I41/a CaZnF4(101) on P21/c La2SiO5(10-1)
functional: ML-r²SCAN+rVV10 with HSE06 band edges
conduction-band edge of CaZnF<sub>4</sub> above that of La<sub>2</sub>SiO<sub>5</sub>: -0.89 eV

cubic CdTe(110)/orthorhombic Te<sub>2</sub>SO<sub>7</sub>(010) interface
functional: ML-r²SCAN+rVV10 with HSE06 band edges
conduction-band edge of CdTe above that of Te<sub>2</sub>SO<sub>7</sub>: 0.39 eV

cubic BaO(100)/orthorhombic Te<sub>2</sub>SO<sub>7</sub>(010) interface
functional: ML-r²SCAN+rVV10 with HSE06 band edges
conduction-band edge of BaO above that of Te<sub>2</sub>SO<sub>7</sub>: 1.92 eV

tetragonal Sr<sub>4</sub>P<sub>2</sub>O(001)/SiO<sub>2</sub>(001) (I-42d) interface
functional: ML-r²SCAN+rVV10 with HSE06 band edges
conduction-band edge of Sr<sub>4</sub>P<sub>2</sub>O above that of SiO<sub>2</sub>: -0.96 eV

cubic CeO<sub>2</sub>(110)/cubic BAs(110) interface
functional: ML-r²SCAN+rVV10 with HSE06 band edges
conduction-band edge of CeO<sub>2</sub> above that of BAs: -0.78 eV

rhombohedral LiNbO<sub>3</sub>(11-20)/trigonal CaMg<sub>2</sub>Bi<sub>2</sub>(01-11) interface, coincidence cell 3
functional: ML-r²SCAN+rVV10 with HSE06 band edges
conduction-band edge of LiNbO<sub>3</sub> above that of CaMg<sub>2</sub>Bi<sub>2</sub>: -0.66 eV

tetragonal BaTiO<sub>3</sub>(110)/cubic C(111) interface
functional: ML-r²SCAN+rVV10 with HSE06 band edges
conduction-band edge of BaTiO<sub>3</sub> above that of C: -3.49 eV

cubic LiF(100)/trigonal Si<sub>3</sub>N<sub>4</sub>(10-10) interface
functional: ML-r²SCAN+rVV10 with HSE06 band edges
conduction-band edge of LiF above that of Si<sub>3</sub>N<sub>4</sub>: 1.33 eV

Bi<sub>2</sub>B<sub>4</sub>O<sub>9</sub>(100) (Pbam)/tetragonal Bi<sub>2</sub>MgO<sub>6</sub>(110) interface
functional: ML-r²SCAN+rVV10 with HSE06 band edges
conduction-band edge of Bi<sub>2</sub>B<sub>4</sub>O<sub>9</sub> above that of Bi<sub>2</sub>MgO<sub>6</sub>: 4.02 eV

hexagonal BN(0001)/monoclinic La<sub>2</sub>SiO<sub>5</sub>(010) interface
functional: ML-r²SCAN+rVV10 with HSE06 band edges
conduction-band edge of BN above that of La<sub>2</sub>SiO<sub>5</sub>: -0.33 eV

trigonal SrMg<sub>2</sub>As<sub>2</sub>(0001)/rhombohedral KErTe<sub>2</sub>(0001) interface, coincidence cell 2
functional: ML-r²SCAN+rVV10 with HSE06 band edges
remark: 4f levels left out
conduction-band edge of SrMg<sub>2</sub>As<sub>2</sub> above that of KErTe<sub>2</sub>: -0.92 eV

cubic NaCl(100)/rhombohedral Sb<sub>2</sub>Te<sub>3</sub>(0001) interface, coincidence cell 2
functional: ML-r²SCAN+rVV10 with HSE06 band edges
conduction-band edge of NaCl above that of Sb<sub>2</sub>Te<sub>3</sub>: 3.67 eV

rhombohedral Al<sub>2</sub>O<sub>3</sub>(0001)/trigonal AgScSe<sub>2</sub>(10-10) interface
functional: ML-r²SCAN+rVV10 with HSE06 band edges
conduction-band edge of Al<sub>2</sub>O<sub>3</sub> above that of AgScSe<sub>2</sub>: 3.84 eV

tetragonal CuAlSe<sub>2</sub>(110)/orthorhombic BaPdS<sub>2</sub>(110) interface
functional: ML-r²SCAN+rVV10 with HSE06 band edges
conduction-band edge of CuAlSe<sub>2</sub> above that of BaPdS<sub>2</sub>: 1.09 eV

Pnma SrCaGe(001) on P63/mmc InGaO3(0001), fit 2
functional: ML-r²SCAN+rVV10 with HSE06 band edges
conduction-band edge of SrCaGe above that of InGaO<sub>3</sub>: 1.12 eV

tetragonal PtS(101)/cubic Cs<sub>2</sub>TeCl<sub>6</sub>(111) interface
functional: ML-r²SCAN+rVV10 with HSE06 band edges
conduction-band edge of PtS above that of Cs<sub>2</sub>TeCl<sub>6</sub>: 0.29 eV